Estimates from a network trained on simulations for real and hypothetical materials (not calculations).

[ML-r²SCAN+U] B2Bi2O7 (No. 15): hole mass = 3.0 m_e